Compound  Symmetry  Case  Method  Remark  Result
film of Al₃Nb on a-HfSiO₄, interfacial oxygen 4.5 nm⁻²  -  -  ML-DFT (r2SCAN)  a learned potential made the glass  unrelaxed work of separation 1.6 J m⁻²
As₂O₄Sb  Cc  -  ML-r2SCAN+U  -  predicted bandgap 2.1 eV
YAg on Ga2AsP(110)  -  -  ML-r2SCAN with HSE06 band edges  this method failed a lab check  n-type Schottky barrier height 0.9 eV
Bi₂O₃ (1̄01)/Pt (001) interface  -  -  ML-r2SCAN+rVV10 with HSE06 band edges  -  n-type Schottky barrier height 1.9 eV
a-Se₇₉Si₂₁  -  -  ML-hybrid DFT (HSE06)  a learned potential made the glass  predicted bandgap without tail states 2.6 eV
1L-SnSe/Pd (100)  -  -  ML-r2SCAN+rVV10  -  unrelaxed work of separation W_sep 2.5 J m⁻²
FeGa₂Sn  C222₁  (011) face  ML-RPBE  -  RPBE adsorption energy of H -0.1 eV
Al₃O₁₃SbSiTi₂  P3  -  ML-DFT (r2SCAN)  -  electron effective mass m* 7 m_0
hexagonal SrAgP (101̄0) on top of orthorhombic ScAlO₃ (100)  -  -  ML-r2SCAN+rVV10 with HSE06 band edges  -  barrier height for holes going from SrAgP to ScAlO₃ 4.4 eV
Pa₄Pb₃S₈Sr₃Te₈  C2/m  -  ML-r2SCAN+rVV10  -  electron effective mass m* 10 m_0
AcCsSSe  R3m  -  ML-r2SCAN+rVV10  -  mh* 1.6 m_0
amorphous As27Ge15Te46Se12  -  -  ML-r2SCAN+D3  a learned potential made the glass  predicted bandgap without tail states 1.1 eV